CuInSe2 (copper indium selenide) (space group No. 122), Cu vacancy (V(Cu)) diffusion, ion charge: 1, path: the easiest by ML-r²SCAN on a learned potential's paths => migration barrier Em 1.10 eV
Tl3IrBr6 (space group No. 14) by ML-r²SCAN+rVV10, averaged at 300 K => mean hole effective mass mh* 2.06 mₑ
C2Cu6Cl3O2Na (space group No. 2) by ML-r²SCAN+rVV10 => estimated bandgap 0.49 eV
Pr2Co3Os(11-23) surface (space group No. 166) by ML-r²SCAN => E_vac − EF 3.11 eV
Ba3Gd2O5(O2) (space group No. 12), for T = 300 K by ML-r²SCAN => kL (no isotope scattering) 1.88 W/mK
Zn4Ga2As3Cl5 (space group No. 63) by ML-r²SCAN, without spin-orbit coupling, over all directions => CBM effective mass 0.250 mₑ
Ca3Hf5O3N5 (space group No. 123) by ML-r²SCAN => heat of formation -2.29 eV/atom
C20H22N2O10 (space group No. 2) by ML-r²SCAN => CBM effective mass 6.7 mₑ
BaSr2MgSi2O8 (space group P-3m1), Al on Mg's site by ML-HSE06 (remark: further charges may be stable) => E(+/0) - E_VBM 6.21 eV
Li2Ti2VN5 (space group No. 14) by ML-r²SCANh (remark: without LO-TO splitting) => highest Γ-point phonon frequency 836 1/cm
Rb24SrHg7Br40(0 0 1) surface (space group No. 119) by ML-r²SCAN => surface energy σ 0.13 J/m^2
Sr2Ni2Al (space group No. 43), Sr vacancy (V(Sr)) diffusion, path: the easiest by ML-r²SCAN on a learned potential's paths => migration barrier Em 0.39 eV